Bear in mind that AlPd3 has an ML-estimated elastic constant c11 of 227 GPa.